# Machine-learning estimates for possibly hypothetical materials

crystal; functional; remark; formation energy [eV/atom]
amorphous Co33B28Si22Ga17; ML-r2SCAN meta-GGA; a learned potential made the glass; 0.0
amorphous Al2O3-Y2O3-TiO2 (29.1 mol% TiO2 and 23.9 mol% Y2O3, balance Al2O3); ML-r2SCAN+rVV10; a learned potential made the glass; -3.4
Zr52Ta32Si8Ti8 glass; ML-r2SCAN meta-GGA; a learned potential made the glass; 0.0
amorphous Si76C9N13O2 at 2.610 g/cm³; ML-r2SCAN+rVV10; a learned potential made the glass; -0.1